Surrogate-model predictions

[estimated r2SCAN+rVV10] I-42m V3S(110) on F-43m BP(100) (remark: this method failed a lab check: work of separation): work of separation = 3.59 J m⁻²
[estimated r2SCAN+rVV10] Ba3Nb2O8 (0001) (R-3m)/FeAs2 (010) (Pnnm) stack: work of separation = 0.38 J m⁻²
[estimated r2SCAN+rVV10] HfC (100) (Fm-3m)/Cr3Si (100) (Pm-3n) stack: work of separation = 3.84 J m⁻²
[estimated r2SCAN+rVV10] Pt (111) (Fm-3m)/Sc2C (01-11) (P-3m1) stack: work of separation = 4.33 J m⁻²
[estimated r2SCAN+rVV10] SrAs (10-10) (P-62m)/BaO2 (110) (I4/mmm) stack: work of separation = 0.68 J m⁻²
[estimated r2SCAN+rVV10] P21/m Ta2Se3(10-1) on Pnma P2O5(100) (remark: this method failed a lab check: work of separation): work of separation = 0.25 J m⁻²
[estimated r2SCAN+rVV10] P-62m Pt2Ge(10-10) on R-3m ScAlCO(01-12) (remark: this method failed a lab check: work of separation): work of separation = 2.21 J m⁻²
[estimated r2SCAN+rVV10] P63/mcm Zr5Al3C(10-10) on Pm-3m ScPt3(110): work of separation = 4.84 J m⁻²
[estimated r2SCAN+rVV10] CoGe (100) (C2/m)/CaGeN2 (110) (I-42d) stack (remark: this method failed a lab check: work of separation): work of separation = 1.44 J m⁻²
[estimated r2SCAN+rVV10] V3Ge (100) (Pm-3n)/Pd7Se4 (110) (P21212) stack: work of separation = 3.76 J m⁻²
[estimated r2SCAN+rVV10] TiGa3 (001) (I4/mmm)/Ir3Ge7 (100) (Im-3m) stack: work of separation = 2.65 J m⁻²
[estimated r2SCAN+rVV10] O-terminated delafossite-structured PtCoO2 (0001)/Al (111) interface (remark: this method has passed no lab check, and failed one on pairs that react): work of separation = 4.56 J m⁻²
[estimated r2SCAN+rVV10] Nb3S4 (11-20) (P63/m)/Cu3Al (100) (Pmmn) stack: work of separation = 1.19 J m⁻²
[estimated r2SCAN+rVV10] I4/mmm Pt2Si(112) on Pm-3m VTc(111): work of separation = 4.25 J m⁻²
[estimated r2SCAN+rVV10] CuAlS2 (110) (I-42d)/AlSb (110) (F-43m) stack: work of separation = 0.5 J m⁻²
[estimated r2SCAN+rVV10] P63/mmc Re(10-10) on P42/mnm GeO2(110) (remark: this method failed a lab check: work of separation): work of separation = 1.91 J m⁻²
[estimated r2SCAN+rVV10] Ni3B (010) (Pnma)/Al4CO4 (110) (Cmc21) stack (remark: this method failed a lab check: work of separation): work of separation = 1.47 J m⁻²
[estimated r2SCAN+rVV10] P63/mcm Zr5Si3(10-10) on Cmcm HfSi2(021): work of separation = 3.36 J m⁻²
[estimated r2SCAN+rVV10] Ia-3 AgSbF6(110) on R-3c AlF3(10-14): work of separation = 0.82 J m⁻²
[estimated r2SCAN+rVV10] LuPd (110) (Pm-3m)/Ir2P (110) (Fm-3m) stack: work of separation = 3.75 J m⁻²
[estimated r2SCAN+rVV10] Ta2N (11-2-1) (P-31m)/W5Si3 (101) (I4/mcm) stack: work of separation = 4.72 J m⁻²
[estimated r2SCAN+rVV10] Cmcm Zr3AlN(001) on Fm-3m SrF2(110) (remark: this method failed a lab check: work of separation): work of separation = 0.9 J m⁻²
[estimated r2SCAN+rVV10] ZnSe (110) (F-43m)/Bi2Te3 (0001) (R-3m) stack: work of separation = 0.24 J m⁻²
[estimated r2SCAN+rVV10] SrMg2Bi2 (0001) (P-3m1)/ThOTe (001) (P4/nmm) stack: work of separation = 0.42 J m⁻²
[estimated r2SCAN+rVV10] InP (100) (F-43m)/KErS2 (10-14) (R-3m) stack: work of separation = 0.79 J m⁻²
[estimated r2SCAN+rVV10] P63/mmc Dy(10-11) on P63/mmc La(0001): work of separation = 1.88 J m⁻²
[estimated r2SCAN+rVV10] VN (100) (Fm-3m)/TaN (11-20) (P-62m) stack: work of separation = 2.85 J m⁻²
[estimated r2SCAN+rVV10] Pnma ZrPtGe(001) on P21/m PbTi3O7(001) (remark: this method failed a lab check: work of separation): work of separation = 2.06 J m⁻²
[estimated r2SCAN+rVV10] NdTe (100) (Fm-3m)/Ti2O (10-10) (P-3m1) stack: work of separation = 2.24 J m⁻²
[estimated r2SCAN+rVV10] Ti2O (01-11) (P-3m1)/BaTiO3 (100) (P4mm) stack (remark: this method failed a lab check: work of separation): work of separation = 2.84 J m⁻²
[estimated r2SCAN+rVV10] Gd2BiO2 (001) (I4/mmm)/Sb2Se3 (100) (Pnma) stack (remark: this method failed a lab check: work of separation): work of separation = 2 J m⁻²
[estimated r2SCAN+rVV10] Im-3m Mo(110) on I4/mmm MoSi2(110): work of separation = 4.86 J m⁻²